Calculated results with some random noise added

diamond cubic Si [Fd-3m], Ge on Si's site next to interstitial Ni by approximate HSE (remark: Ge_Si–Ni_i(+1) is lower with its parts further apart) -> pair binding energy (Ge(Si)^× + Ni(i)^× + h⁺ -> (Ge(Si)–Ni(i))^•, positive means attraction) -0.46 eV